Surrogate-model predictions

{"compound": "silicon", "system": "Mn_Si–As_Si pair", "method": "ML-predicted HSE06", "binding energy of the complex for As_Si^{+} + Mn_Si^{-} -> (As_Si–Mn_Si)^{0} (energy cost of separating the pair) [eV]": 0.94}
{"compound": "gallium nitride", "system": "Sr_Ga–Fe_Ga pair", "method": "ML-HSE06", "binding energy of the complex for Fe_Ga^{0} + Sr_Ga^{+} -> (Fe_Ga–Sr_Ga)^{+} (energy cost of separating the pair) [eV]": 0.4}
{"compound": "m-zirconia", "system": "Na_i–Co_i pair", "method": "ML-estimated HSE06", "binding energy of the complex for E_F at the CBM (energy cost of separating the pair) [eV]": 0.32}
{"compound": "monoclinic hafnium oxide", "space_group": "P21/c, no. 14", "system": "S_O–Ag_Hf pair", "method": "surrogate HSE06", "binding energy of the complex for Fermi level at the host's own trapped hole's level (energy cost of separating the pair) [eV]": 2.48}
{"compound": "zinc selenide", "system": "Ti_Zn–As_Se pair", "method": "surrogate HSE06", "binding energy of the complex for As_Se^{-} + Ti_Zn^{0} -> (As_Se–Ti_Zn)^{-} (energy cost of separating the pair) [eV]": 0.2}
{"compound": "alpha-quartz GeO2", "space_group": "P3121", "system": "Sr on Ge's site next to interstitial F", "method": "ML-HSE06", "binding energy of the complex for Sr_Ge^{-} + F_i^{-} -> (Sr_Ge–F_i)^{2-} (energy cost of separating the pair) [eV]": 0.74}
{"compound": "CuAu-I ordered InGaAs2", "system": "C_As–B_Ga pair, compositionally ordered alloy", "method": "surrogate HSE06", "binding energy of the complex for B_Ga^{0} + C_As^{-} -> (B_Ga–C_As)^{-} (energy cost of separating the pair) [eV]": -0.36}